Output of a DFT surrogate for possibly hypothetical materials (not first-principles results):

[ML-DFT-r2SCAN] Mo2SrO7 [P-1, triclinic], T = 300 K: κ_lat without phonon-isotope scattering = 1.1 W m-1 K-1
[ML-DFT-HSE06] ReTm23Se24S24 [P1, triclinic] (remark: 4f levels left out): predicted band gap Eg = 1.4 eV
[ML-DFT-PBEsol] ordered K10.5Rb0.5Sn14Bi15 [P3m1, trigonal]: room-temperature resistivity = 120 μΩ·cm
[ML-DFT-r2SCAN] Ba3WO5Cl2 [Cmcm] (remark: without LO-TO splitting): highest-frequency Γ mode without LO–TO splitting = 903 cm-1
[ML-r2SCAN+rVV10 with HSE06 band edges] ZnCd2Te2Se [Cmc2_1, orthorhombic], tin replacing cadmium (Sn_Cd) (remark: further charges may be stable): (0/1-) CTL above the VBM = 1.8 eV
[ML-DFT-HSE06] PbTc2O6 [P2_1/c, monoclinic], nitrogen replacing oxygen (N_O) (remark: further charges may be stable): (0/1-) CTL above the VBM = 0.8 eV
[ML-DD-RSH-CAM] SrMgZn4N4 [I41md], Ni on Zn's site (remark: further charges may be stable): (1+/0) CTL above the VBM = 0.9 eV
[ML-r2SCAN+rVV10] NbCrSe5 (2L) (remark: this method failed a lab check): work of adhesion = 0.41 J/m2
[ML-DFT-r2SCAN] non-crystalline In0.64Sn0.22Y0.09Ga0.05Ox (remark: a learned potential made the glass): zero-frequency dielectric constant = 16
[ML-r2SCAN with HSE06 band edges] Be5Au on SiGe(001) (remark: this method failed a lab check): n-SBH = 0.8 eV
[ML-r2SCAN+rVV10] Sr3Ge2As4 [C2/c, monoclinic]: isotropic average of the lattice thermal conductivity tensor at room temperature without isotopic disorder (phonon Boltzmann equation, r2SCAN meta-GGA) = 2.9 W m-1 K-1
[ML-r2SCAN with HSE06 band edges] Ti5Si3 on diamond(001) (remark: this method failed a lab check): n-SBH = 3.8 eV
[ML-DFT-r2SCAN] a-SiO2/(Ag,Y)Ox/a-HfO2 (Ag:Y = 75:25 in the interlayer) (remark: a learned potential made the glass; this method failed a lab check; the HfO2 is largely crystalline): threshold-voltage change (ΔVTH) = -0.89 V
[ML-DFT-r2SCAN] crystalline MoNbC2 on amorphous HfSiO4 (remark: a learned potential made the glass): work of separation W_sep without relaxation = 0.9 J/m2
[ML-DFT-r2SCAN] Li2CuSr2 [Immm, orthorhombic]: plasma frequency = 3.9 eV
[ML-r2SCAN+rVV10] SnAsIr3O9 [P2/m, monoclinic]: predicted band gap Eg = 0.0 eV